Surrogate-model predictions for possibly hypothetical materials (not first-principles results):

formula; symmetry; system; method; result
Ag3RuS8; #14; -; ML-r²SCAN; interband ε_2 at 0.75 eV 11.7
BaMgOTe; P63mc; -; ML-r²SCAN+rVV10 and r²SCAN; highest polar longitudinal optical phonon frequency 610 cm^-1
SrGaAu2; #166; -; ML-r²SCAN; solar absorptance α_s (opaque) 32.6 %
AlNbO2(OH)2; #4; -; ML-HSE06, on the structure from r²SCAN+U, of the electrons alone, at long wavelengths; birefringence δ 0.261
Zr3RuGa3Al2; #189; -; ML-r²SCAN; real part of the dielectric constant at a wavelength of 633 nm 9.1
GaAl4P5; P21; (10-1) surface; ML-r²SCAN+rVV10; mean tensile surface stress (τ_11 + τ_22)/2 0.49 N/m
Al5W5Cr2; #12; -; ML-r²SCAN; interband ε_2 at 5 eV 13.3
MgAgSnPd9; #121; -; ML-r²SCAN; ratio of absorption cross-section to particle volume for a small sphere suspended in water at wavelengths of 700 to 1350 nm 4.68 μm²/μm³
Rb2KAlAs2; Ibam; at 300 K; ML-r²SCAN+rVV10; tunnelling contribution as a percentage of thermal conductivity 9.2
Y2Mg3Ru3; #147; -; ML-r²SCAN; interband ε_2 at 1.5 eV 29.0
HfPt2Cu; #71; -; ML-r²SCAN; reflectivity at 650 nm 51.9 %
LaIr2SiAs; #107; -; ML-r²SCAN; unscreened Drude plasma energy 3.89 eV